{"formula": "Y3Zn2Ga7", "sg": "P-3m1", "xc": "ML-r²SCAN", "r.m.s. Fermi speed [×10⁵ m/s]": 6.20}
{"formula": "Cu10Ge10La3Y2", "sg": "R-3m", "xc": "ML-r²SCAN", "r.m.s. Fermi speed [×10⁵ m/s]": 5.27}
{"formula": "Sb2SnSr", "sg": "I4/mcm", "xc": "ML-r²SCAN+rVV10", "r.m.s. Fermi speed [×10⁵ m/s]": 4.75}
{"formula": "La2Pd36Y7Zn9Zr3", "sg": "P-62m", "xc": "ML-r²SCAN", "r.m.s. Fermi speed [×10⁵ m/s]": 4.31}